## orthorhombic Sr2Al2Se5(100) surface in Pbca, No. 61
ML-DFT (r2SCAN) results
r2SCAN-calculated oxygen adsorption energy ΔE_O: 0.9 eV

## melt-quenched amorphous Hf0.65Ta0.31Al0.04O2.135
ML-r2SCAN+rVV10 results
remark: a learned potential made the glass
E_form: -3.5 eV atom⁻¹

## cubic Tl4Nb4O13 in F-43m, No. 216
ML-DFT (r2SCAN) results
remark: without LO-TO splitting
highest phonon wavenumber at q = 0 (without LO–TO splitting): 826 1/cm

## triclinic MgZn7Ti8N16 in P1, No. 1
ML-r2SCANh results
predicted electronic band gap: 3.3 eV

## melt-quenched amorphous Si0.71Ti0.29OxNy (N/(N+O) = 0.06)
ML-DFT (r2SCAN) results
remark: a learned potential made the glass
predicted bandgap energy with band tails included: 2.7 eV

## amorphous Sb28Sc19As12Te41
ML-r2SCAN with HSE06's shift results
remark: a learned potential made the glass; this method failed a lab check
predicted Tauc-plot optical bandgap: 0.9 eV

## orthorhombic LaNiZnGa2 in Imm2, No. 44
ML-DFT (r2SCAN) results
bulk modulus B: 89 GPa

## melt-quenched amorphous Lu0.61Si0.28Ti0.11O1.695
ML-r2SCAN with HSE06's shift results
remark: a learned potential made the glass; this method failed a lab check
predicted Tauc-plot optical bandgap: 4.5 eV

## TiCu2Al/SiGe (001) contact
ML-r2SCAN with HSE06 band edges results
remark: this method failed a lab check
Schottky barrier height for electrons: 0.5 eV

## orthorhombic ZrSi (010)/tetragonal ZnF2 (100) Schottky contact, lattice match 4
ML-r2SCAN+rVV10 with HSE06 band edges results
remark: this method failed a lab check
Schottky barrier height for electrons: 1.1 eV

## R32 Ni3S2(10-11) on R-3m KNdTe2(10-14), fit 2
ML-r2SCAN+rVV10 with HSE06 band edges results
remark: this method failed a lab check; 4f levels left out
Schottky barrier height for electrons: 0.9 eV

## a-Ba2Nb2O7/single-layer MoS2 gate stack
ML-r2SCAN with hybrid band edges results
remark: a learned potential made the glass; this method failed a lab check
conduction band lineup (Ba2Nb2O7 measured from MoS2): 2.9 eV

## monoclinic BaSnIr2O6 in C2/m, No. 12
ML-DFT (r2SCAN) results
remark: without LO-TO splitting
highest phonon wavenumber at q = 0 (without LO–TO splitting): 630 1/cm

## amorphous Cu49Ba18Si17La16 oxynitride with 39% N
ML-r2SCAN+rVV10 results
remark: a learned potential made the glass
E_form: -1.8 eV atom⁻¹

## cubic Nb4Ga2C in Fd-3m, No. 227
ML-DFT (r2SCAN) results
remark: without LO-TO splitting
highest phonon wavenumber at q = 0 (without LO–TO splitting): 616 1/cm

## hexagonal CsSnAsSe in P63mc, No. 186
ML-DFT (r2SCAN) results
E_form: -0.7 eV atom⁻¹